- ZrH$_{2}$Se (space group R3m, No. 160): ML-r2SCAN meta-GGA energy separation between the two lowest conduction bands 0.45 eV
- Ag$_{6}$Mo$_{2}$O$_{7}$IF$_{3}$ (space group P3m1, No. 156): ML-r2SCAN meta-GGA energy separation between the two lowest conduction bands 0.54 eV
- Al$_{2}$TiO$_{5}$ (space group P2$_{1}$, No. 4): ML-r2SCAN meta-GGA energy separation between the two lowest conduction bands 0.03 eV
- Na3Nb2AlSe11 (space group P2/c): ML-r²SCAN+rVV10 energy separation between the two lowest conduction bands 0.00 eV
- FrSb$_{2}$O$_{4}$(PO$_{4}$) (space group C2/m, No. 12): ML-r2SCAN meta-GGA energy separation between the two lowest conduction bands 2.18 eV
- AgAuGa$_{2}$S$_{4}$ (space group R$\bar{3}$m, No. 166): ML-r2SCAN meta-GGA energy separation between the two lowest conduction bands 1.54 eV
- AsO2F (space group Pnna): ML-r2SCAN meta-GGA energy separation between the two lowest conduction bands 1.01 eV
- C$_{5}$H$_{9}$LuN$_{2}$O$_{8}$ (space group C222$_{1}$, No. 20): ML-r²SCAN+rVV10 energy separation between the two lowest conduction bands 0.00 eV